{"compound": "CsAs3O12Te2", "space_group": "P63", "method": "ML-DFT-r2SCAN", "Poisson ratio": 0.245}
{"compound": "Ga14ZnY", "space_group": "Cmmm", "method": "ML-DFT-r2SCAN", "sunlight absorbed by an opaque piece [%]": 14.3}